Estimates, from a fitted model

For each compound: ML-estimated effective electron mass [m₀]; ML-estimated indentation hardness [GPa]; ML-estimated electronic dielectric constant
EuCo₃S₄ | 1.88 3.68 10.8
PbIBr | 0.353 0.368 6.7
CsIn₂Br₇ | 0.493 0.55 3.25
In₀.₉C₀.₁N | 0.107 7.9 6.3
CdSc2Te4 | 0.287 1.86 8.8
Ru₀.₈₁Pt₀.₁₉S₂ (Pa3̄, #205) | 0.476 13.6 14.3
Ag₀.₉₈Cu₀.₀₂GaS₂ | 0.185 2.48 5.8
Pb₀.₅Ge₀.₅Se | 0.222 0.99 12.8